## triclinic CrBi₂MoO₈F₂ [P1̄, no. 2]
ML-r²SCAN results
vibrational contribution to the free energy at 50 K: 62.3 meV atom⁻¹